# Predictions of a model fitted to DFT for possibly hypothetical materials (not first-principles results)

In(SO3)I in P21/c by ML-r2SCAN+rVV10 => incompressibility 29.4 GPa
RbCuZrTe3 in Cmcm by ML-r²SCAN => incompressibility 27.3 GPa
LiAlSe2 (lithium aluminum diselenide) in I41/amd by ML-r2SCAN+rVV10 => incompressibility 62 GPa
Sr2LiScBiSb in C2 by ML-r2SCAN+rVV10 => incompressibility 36.2 GPa
Sr7Pd24ZrO32 in Im-3 by ML-r²SCAN => incompressibility 172 GPa
Nb15SnC8 in Cm by ML-r²SCAN => incompressibility 221 GPa
RhBe5 in F-43m by ML-r²SCAN => incompressibility 166 GPa
YCoP in P-62m by ML-r²SCAN => incompressibility 127 GPa
Zr15PbO32 in P1 by ML-r²SCAN => incompressibility 192 GPa
LiV2O5 in Pnma by ML-r2SCAN+U => incompressibility 68 GPa
Sr6ZnPb2Se9 in P4/mbm by ML-r2SCAN+rVV10 => incompressibility 48.3 GPa
LaNi2P2 in I4/mmm by ML-r²SCAN => incompressibility 114 GPa
Pd5CuNi3 in P-31m by ML-r²SCAN => incompressibility 182 GPa
CaRu3O12 in P21212 by ML-GGA-PBEsol => incompressibility 18.7 GPa
CdYFe2O6 in Pmn21 by ML-r2SCAN+U => incompressibility 180 GPa
BaGa2Ge2 in P-3m1 by ML-r²SCAN => incompressibility 51.6 GPa